1. Cr3Mn3B4 (Amm2, no. 38): ML-r²SCAN bulk resistivity at room temperature 60 μΩ-cm
2. InSb (F-43m), Er on In's site, in the growth that favours it most: ML-r2SCAN+rVV10 with HSE06 band edges (remark: further charges may be stable) formation energy for EF in the middle of the band gap 1.58 eV
3. Ge29As11Te32S28 glass (at.%): ML-r2SCAN+rVV10 (remark: a learned potential made the glass) dens. 4.39 g/cm^3
4. Ca2Au3SnGe4 (Fm-3m, no. 225): ML-r²SCAN estimated band-gap energy 0.00 eV
5. amorphous As29Se30S41: ML-r²SCAN (remark: a learned potential made the glass) static dielectric constant 8.6
6. Cr3Si on a β-Ga2O3(100) substrate: ML-r2SCAN with HSE06 band edges (remark: this method failed a lab check) barrier height ΦBn 0.34 eV
7. FePd5(0001) surface (P-62m, no. 189): ML-r²SCAN work function φ 4.93 eV
8. Sb3Cu2Si4 (C2/m, no. 12): ML-r²SCAN modulus of elasticity in shear 32.6 GPa
9. cubic CdS(110)/Si(100) junction: ML-r2SCAN+rVV10 with HSE06 band edges valence band step from Si to CdS -1.39 eV
10. Ba4As2O (I4/mmm, no. 139), point defect O_As: ML-r2SCAN+rVV10 with HSE06 band edges (remark: further charges may be stable) (1+/0) charge transition level above the VBM 1.15 eV
11. IrGaMg (P4_2/mmc, no. 131): ML-r²SCAN enthalpy of formation -0.51 eV atom⁻¹
12. ordered LiGaSe1.5S0.5 (C2, no. 5), point defect v_Li: ML-r2SCAN with HSE06 band edges (remark: further charges may be stable) (0/1−) charge transition level above the VBM 0.67 eV
13. a-SiO2/a-HfO2 heterostructure with a ternary oxide interlayer of 75 cation% B and 25 cation% Ta: ML-r²SCAN (remark: a learned potential made the glass; this method failed a lab check; the HfO2 is largely crystalline) ΔVth -0.218 V
14. CsK5CdNi2F16 (I4mm, no. 107): ML-HSE estimated band-gap energy 3.14 eV
15. YTiPt (P4/nmm, no. 129): ML-GGA-PBEsol estimated band-gap energy 0.00 eV
16. 1L-PtSe2 in contact with Al(111): ML-r2SCAN+rVV10 unrelaxed work of adhesion 0.68 J/m²
17. Te2O3F2 (P-1, no. 2), point defect N_Te: ML-HSE (remark: further charges may be stable) (1+/0) charge transition level above the VBM 1.09 eV
18. I4/m Hf5Te4(110) on P4/nmm AgLaOS(102): ML-r2SCAN+rVV10 with HSE06 band edges (remark: this method failed a lab check) barrier height ΦBn 0.43 eV
19. Ge/Ge0.40625Si0.59375 heterojunction, (001) orientation, at the in-plane lattice constant of In0.6875Al0.3125P: ML-HSE06 with spin–orbit coupling (remark: this method failed a lab check) conduction band step from Ge to Si0.59375Ge0.40625 -0.27 eV
20. ordered Ba0.5Ca0.5La2BeO5 (P-1, no. 2): ML-r2SCAN, quasi-harmonic to first order direction-averaged linear expansion coefficient αL(300 K) computed with the r2SCAN functional 11.9 10⁻⁶/K
21. Mg3ZrGa8Cu4(001) surface (Cmme, no. 67): ML-BEEF-vdW, on RPBE's structures Cl adsorption energy (BEEF-vdW) -1.48 eV
22. Li2CaO2 (Pnma, no. 62), point defect v_O: ML-HSE (remark: further charges may be stable) (1+/0) charge transition level above the VBM 3.78 eV
23. BaMgF4(010)/SrF2(110) junction, coincidence cell 2: ML-r2SCAN+rVV10 with HSE06 band edges valence band step from SrF2 to BaMgF4 -0.44 eV
24. lithium phosphide (Li3P) (P6_3/mmc, no. 194), point defect O_P: ML-HSE (remark: further charges may be stable) (0/1−) charge transition level above the VBM 1.65 eV